crystal  space group  case  method  result
BeB2ON2  Cmc21  at 300 K  ML-r2SCAN  isotopically pure lattice thermal conductivity 137 W/mK
ScGaAs$_2$  Pna2$_1$  -  ML-r2SCAN  r2SCAN-BTE orientationally averaged lattice thermal conductivity at room temperature in the isotopically pure limit 5.2 W/mK